Machine-learning estimates, not calculations

With surrogate HSE06, we obtain for B substituting for C and the Pt_C substitutional defect side by side in 4H-SiC a reaction energy gain for B_C(-1) + Pt_C(+1) → B_C–Pt_C(0) of 0.92 eV.

With ML-HSE06, we obtain for the 1NN complex of Se substituting for O with the Ni interstitial in hexagonal La2O3 in P-3m1 a binding energy (positive if they attract) (Se_O(0) + Ni_i(+2) → Se_O–Ni_i(+2)) of 0.58 eV.

Calculations on the Ga vacancy next to a C interstitial in β-Ga2O3 with ML-HSE06 yield a reaction energy gain for v_Ga(-2) + C_i(+2) → v_Ga–C_i(0) of 4.67 eV.

With ML-estimated HSE06, we obtain for the first-neighbour pair formed by one La atom in place of a host Ti atom and Ta on the Ti sublattice in rutile TiO2 in P42/mnm an equilibrium binding energy at the host's own trapped hole's level of 0.01 eV.

Calculations on a Cl atom at an interstitial site paired with a N atom at an interstitial site in wurtzite ZnO with estimated HSE06 yield a binding energy in the neutral charge state of 2.04 eV.

Calculations on the O_S-C_i complex in bulk 2H-MoS2 with surrogate HSE06 yield an energy released by the reaction O_S(0) + C_i(0) → O_S–C_i(0) of 0.81 eV.

With estimated HSE06, we obtain for the Ta_B-N_i pair in h-BN in P63/mmc a binding energy (positive if they attract) (Ta_B(+1) + N_i(0) → Ta_B–N_i(+1)) of 3.97 eV.

With ML-predicted HSE06, we obtain for Mg on Ge's site next to S on O's site in quartz-type GeO2 an energy lowering upon pairing, Mg_Ge(0) + S_O(+2) → Mg_Ge–S_O(+2) of 4.54 eV.

With ML-predicted HSE06, we obtain for tungsten substituting for gallium beside carbon replacing a nitrogen atom in wurtzite GaN a binding energy for C_N(-1) + W_Ga(+2) → C_N–W_Ga(+1) of 1.69 eV.

Calculations on a single Te atom replacing C next to substitutional Se on the C site in diamond with ML-predicted HSE06 yield a charge-conserving binding energy for Se_C(+1) + Te_C(+1) → Se_C–Te_C(+2) of 0.12 eV.

Calculations on a C atom occupying an O site next to an I_O substitution in rhombohedral LaAlO3 in R-3c with ML-HSE06 yield a binding energy of the pair in charge state +1 of 0.94 eV.

Calculations on a Nb_Ga substitution next to Ta in place of one Ga atom in zinc-blende GaSb with ML-estimated HSE06 yield a binding energy of the complex formed via Nb_Ga(0) + Ta_Ga(0) → Nb_Ga–Ta_Ga(0) of 0.07 eV.